Machine-learning estimates, not calculations

estimated r2SCAN+rVV10 predicts that a film of Mo₃Te₄ (101̄1) on Tm (0001) has a work of separation per unit area of 2.49 J m-2.
estimated r2SCAN+rVV10 predicts that R-3m PtTe(0001) on P-3m1 Ti2O(10-10) has a work of separation per unit area of 2.51 J m-2.
estimated r2SCAN+rVV10 gives P63/mcm Sc5Si3(10-10) on Fd-3m Ge(110) (remark: this method failed a lab check: work of separation) a work of separation per unit area of 2.8 J m-2.
estimated r2SCAN+rVV10 gives a film of rhombohedral Ga₂O₃ (0001) on AlSb (111)A a work of separation per unit area of 1.83 J m-2.
estimated r2SCAN+rVV10 gives the NbO (110)–Ce (111) interface (remark: this method has passed no lab check, and failed one on pairs that react) an interface separation energy of 3.15 J m-2.
estimated r2SCAN+rVV10 predicts that the LiTaO₃ (112̄0)–W (110) interface (remark: this method failed a lab check: a work of adhesion's change between two substrates) has an interface separation energy of 2.14 J m-2.
estimated r2SCAN+rVV10 gives a film of ThN (100) on NbAu₂ (112̄0) a work of separation per unit area of 2.78 J m-2.
estimated r2SCAN+rVV10 gives P63/mmc Pt2B(0001) on P6/mmm YCu5(0001) a work of separation per unit area of 4.43 J m-2.
estimated r2SCAN+rVV10 predicts that Cmcm Fe3Al2Si4(010) on I4/mcm W5Si3(101) has a work of separation per unit area of 3.83 J m-2.
estimated r2SCAN+rVV10 predicts that P-3m1 Ta2C(0001) on R-3m Sr3V2O8(01-15) (remark: this method failed a lab check: work of separation) has a work of separation per unit area of 1.95 J m-2.
estimated r2SCAN+rVV10 predicts that a film of HoTe (100) on Ti₅Si₄ (001) has a work of separation per unit area of 1.69 J m-2.
estimated r2SCAN+rVV10 predicts that the Mo₂N (100)–CuZn (110) interface (remark: this method has passed no lab check, and failed one on pairs that react) has an interface separation energy of 2.79 J m-2.
estimated r2SCAN+rVV10 gives a film of PrH₂ (111) on MgSb₂O₆ (001) (remark: this method failed a lab check: work of separation) a work of separation per unit area of 3.79 J m-2.
estimated r2SCAN+rVV10 predicts that a film of Bi₄Se₃ (0001) on Cs₂GeF₆ (111) (remark: this method failed a lab check: work of separation) has a work of separation per unit area of 0.18 J m-2.
estimated r2SCAN+rVV10 gives a film of YPO₄ (110) on TbPO₄ (110) a work of separation per unit area of 1.29 J m-2.
estimated r2SCAN+rVV10 predicts that Fm-3m Al(100) on Pca21 PtGeSe(100) (remark: this method failed a lab check: work of separation) has a work of separation per unit area of 1.67 J m-2.
estimated r2SCAN+rVV10 gives a film of ZnCN₂ (110) on RbErO₂ (101̄4) a work of separation per unit area of 0.77 J m-2.
estimated r2SCAN+rVV10 predicts that a film of CuAl (001) on ErAs (100) has a work of separation per unit area of 1.83 J m-2.
estimated r2SCAN+rVV10 predicts that a film of WSi₂ (001) on Cu₂CdGeTe₄ (001) (remark: this method failed a lab check: work of separation) has a work of separation per unit area of 1.29 J m-2.
estimated r2SCAN+rVV10 gives Pm-3m MgAu(110) on I41/amd Sn(110) a work of separation per unit area of 1.39 J m-2.
estimated r2SCAN+rVV10 gives Fdd2 PtF4(110) on I-42d SiO2(110) a work of separation per unit area of 1.68 J m-2.
estimated r2SCAN+rVV10 gives I4/mcm Hf2Ge(101) on P63/mmc Sr(10-11) a work of separation per unit area of 1.41 J m-2.
estimated r2SCAN+rVV10 gives F-43m CuBr(110) on P3121 Se(10-10) a work of separation per unit area of 0.2 J m-2.
estimated r2SCAN+rVV10 gives a film of BaNb₇O₉ (001) on NdOCl (001) (remark: this method failed a lab check: work of separation) a work of separation per unit area of 0.89 J m-2.
estimated r2SCAN+rVV10 predicts that the SnO₂ (101)–Ir (111) interface (remark: this method failed a lab check: a work of adhesion's change between two substrates) has an interface separation energy of 2.04 J m-2.
estimated r2SCAN+rVV10 predicts that the rutile-structured TiO₂ (101)–Ce (111) interface (remark: this method failed a lab check: a work of adhesion's change between two substrates) has an interface separation energy of 2.79 J m-2.
estimated r2SCAN+rVV10 predicts that a film of Y₂Ti₂O₇ (100) on B (011̄2) has a work of separation per unit area of 1.86 J m-2.
estimated r2SCAN+rVV10 gives a film of AlB₂ (101̄2) on TaRu (101) a work of separation per unit area of 4.04 J m-2.
estimated r2SCAN+rVV10 predicts that P21/c Co2Al9(101) on R-3m RbDyO2(0001) (remark: this method failed a lab check: work of separation) has a work of separation per unit area of 0.39 J m-2.
estimated r2SCAN+rVV10 predicts that a film of Cs₂ZrCl₆ (111) on InSiTe₃ (0001) has a work of separation per unit area of 0.24 J m-2.
estimated r2SCAN+rVV10 gives P4132 Mo3Al2C(100) on Pn-3m Ag2O(110) (remark: this method failed a lab check: work of separation) a work of separation per unit area of 3.46 J m-2.
estimated r2SCAN+rVV10 gives a film of Pd₃Te₂ (010) on ZrGe₂ (001) a work of separation per unit area of 2.37 J m-2.